According to ML-r2SCAN+rVV10, a (10-14) slab of K1 Te2 Y1 (R-3m, rhombohedral) has an ionization energy of 4.81 eV.